MoCr3Rh4 in I4/mmm
functional: ML-DFT (r2SCAN)
E_form: -0.12 eV atom⁻¹

Ga₂Zn₅O₈ in R3m
functional: ML-DFT (r2SCAN)
E_form: -1.75 eV atom⁻¹

Bi₆At₂ClO₆F₃ in P1̄
functional: ML-r2SCAN+rVV10
E_form: -1.55 eV atom⁻¹

ScZrF7 in Imm2
functional: ML-r2SCAN+rVV10
E_form: -3.92 eV atom⁻¹

Bi₂YRb₃S₆ in C2/m
functional: ML-r2SCAN+rVV10
E_form: -1.36 eV atom⁻¹

Ba2BiTeO6 in Fm-3m
functional: ML-DFT (r2SCAN)
E_form: -1.99 eV atom⁻¹

Zr2Zn2GaCo5Pd in P-6m2
functional: ML-DFT (r2SCAN)
E_form: -0.23 eV atom⁻¹

V4Fe5Se in P4/mmm
functional: ML-DFT (r2SCAN)
E_form: -0.08 eV atom⁻¹